Estimates for ideal, clean interfaces

estimated r2SCAN+rVV10 gives the Ir(001)/Nb-terminated Nb2AlC(0001) (211 MAX structure) interface (remark: this method has passed no lab check, and failed one on pairs that react) a work of separation of 7.04 J/m². estimated r2SCAN+rVV10 predicts that CdZnTe2(112) [P-4m2] [zincblende (110)] grown on ZnS(110) [F-43m] has a work of separation of 0.3 J/m². estimated r2SCAN+rVV10 gives Pt5Se4(001) [P21/c] grown on Ta3S2(010) [Aem2] a work of separation of 0.46 J/m². estimated r2SCAN+rVV10 gives Pm-3m SrTl(100) on P4/nmm LaCuOSe(102) (remark: this method failed a lab check: work of separation) a work of separation of 1.07 J/m². estimated r2SCAN+rVV10 predicts that Sn(110) [I41/amd] grown on KH(100) [Fm-3m] (remark: this method failed a lab check: work of separation) has a work of separation of 0.38 J/m². estimated r2SCAN+rVV10 predicts that CoAsS(010) [Pca21] grown on AgCuS(010) [Cmcm] has a work of separation of 1.1 J/m². estimated r2SCAN+rVV10 predicts that Nb3Si2(110) [P4/mbm] grown on Sr2Nb2O7(010) [Cmc21] (remark: this method failed a lab check: work of separation) has a work of separation of 1.28 J/m². estimated r2SCAN+rVV10 predicts that CuSe2(101) [Pnnm] grown on TiIr3(100) [Pm-3m] has a work of separation of 3.47 J/m². estimated r2SCAN+rVV10 gives Fm-3m MgO(100) on Fm-3m PbTe(110) a work of separation of 0.39 J/m². estimated r2SCAN+rVV10 gives Nb2Se(001) [C2/m] grown on Pd(110) [Fm-3m] a work of separation of 2.4 J/m². estimated r2SCAN+rVV10 predicts that Mo3Ge(111) [Pm-3n] grown on Ca2GeO4(101) [Pnma] (remark: this method failed a lab check: work of separation) has a work of separation of 1.53 J/m². estimated r2SCAN+rVV10 gives CuS(0001) [P63/mmc] grown on Li2ZrF6(10-11) [P-31m] (remark: this method failed a lab check: work of separation) a work of separation of 0.29 J/m². estimated r2SCAN+rVV10 gives the Au(001)/Ta2O5(110) (B-type pentoxide structure) interface (remark: this method failed a lab check: a work of adhesion's change between two substrates) a work of separation of 0.78 J/m². estimated r2SCAN+rVV10 gives PbTe(110) [Fm-3m] grown on ZrO2(100) [P42/nmc] a work of separation of 0.64 J/m². estimated r2SCAN+rVV10 predicts that the Os(0001)/CaO(001) (rock salt structure) interface (remark: this method failed a lab check: a work of adhesion's change between two substrates) has a work of separation of 0.98 J/m². estimated r2SCAN+rVV10 predicts that Li(100) [Im-3m] grown on PbBrF(001) [P4/nmm] (remark: this method failed a lab check: work of separation) has a work of separation of 0.47 J/m².